Estimates, from a fitted model

Columns: ML-estimated fundamental band gap [eV]; ML-estimated formation enthalpy [eV atom⁻¹]; ML-estimated volume per atom V₀ [Å³]; ML-estimated tensile modulus [GPa]
Zn3CoAgO5 is 2.0, -1.4, 11.46, 120
Cd0.9Zn0.1Se (space group P63mc) is 1.8, -0.74, 27.5, 44.9
Cu2InGa0.99Al0.01S4 is 1.9, -0.68, 20.0, 81
Rb2RuCl6 is 1.7, -1.5, 27.0, 18.2
Cd4Sb2Br3 is 1.9, -0.56, 30.3, 30.3
ScYTeO6 is 4.3, -2.8, 12.57, 185
InS0.8Se0.2 (space group I4/mcm) is 1.7, -0.67, 24.4, 49.7
MgCrSb2O7 is 2.8, -2.1, 10.93, 249
Cs0.94K0.06LaS2 is 3.8, -2.1, 32.3, 55
RbPbBr0.44Cl2.56 is 3.1, -1.6, 32.2, 21.9
Zn3Se4Cl2O10 is 4.7, -1.2, 15.80, 46.1
Ba2PrTaO6 is 4.3, -3.4, 15.84, 146
Gd3Cd9In6Te6As11 is 0.64, -0.54, 28.3, 56
K0.8Cs0.2GdS2 is 3.8, -2.1, 27.1, 64
Cs2Nb0.04Ta0.96AgS4 is 2.8, -1.2, 32.3, 18.8
Sn4PbS3 is 0.9, -0.41, 25.8, 41.5
In2Bi3Se6.97S0.03I is 1.2, -0.44, 28.5, 40.0
Y0.94Ta0.06SbPt is 0.28, -1.3, 23.1, 142
Ba4MoAs4O is 0.49, -1.4, 29.1, 56
Cs3Ce3SmPS10 is 2.4, -2.0, 29.1, 47.4
LiDyS3 is 2.2, -1.7, 19.83, 71
Cs3InSb2 is 1.0, -0.54, 46.0, 16.9
GdAgW2Se6 is 1.1, -0.80, 22.8, 67
Na0.5Ag0.5GaSe2 is 2.0, -0.75, 25.2, 35.5
GaP0.05Sb0.95 is 0.71, -0.22, 28.0, 83
Ba2AlBiS5 is 2.3, -1.6, 26.7, 57
K2Tm2P2S9 is 3.1, -1.4, 24.5, 36.8
SrFe2Se3 is 0.32, -1.0, 23.6, 44.5
Sb0.85Bi0.15F5 (space group P63/mmc) is 4.8, -2.2, 14.98, 31.1
GeS0.4Se0.6 is 1.3, -0.32, 21.8, 49.7
Hg2.2Cd0.8P2 is 0.66, -0.04, 22.8, 50
Tl9GaSiAg4Te10 is 0.8, -0.26, 30.4, 25.3